Properties predicted by machine learning:

ML-r²SCAN+rVV10 gives amorphous Hf43Zr32Lu18Ti7 oxide (remark: a learned potential made the glass) a ΔE_form of -3.70 eV/atom.
ML-r²SCAN gives B20Ca12Hf68 glass (remark: a learned potential made the glass) a ΔE_form of -0.01 eV/atom.
ML-r²SCAN+rVV10 gives amorphous N47Zr53 (ρ = 2.884 g/cm³) (remark: a learned potential made the glass) a ΔE_form of -1.42 eV/atom.
ML-r²SCAN gives amorphous Ge74B11Co15 (remark: a learned potential made the glass) a ΔE_form of 0.23 eV/atom.
ML-r²SCAN+rVV10 gives amorphous Ta46Mo21Zr17La16 oxide (remark: a learned potential made the glass) a ΔE_form of -3.11 eV/atom.
ML-r²SCAN+rVV10 predicts that amorphous Ga0.25Te0.75 (remark: a learned potential made the glass) has a ΔE_form of -0.14 eV/atom.
ML-r²SCAN gives amorphous Fe54Nb10Zn17Co19 (remark: a learned potential made the glass) a ΔE_form of 0.10 eV/atom.
ML-r²SCAN+rVV10 gives Ta0.75As0.25 glass (remark: a learned potential made the glass) a ΔE_form of -0.19 eV/atom.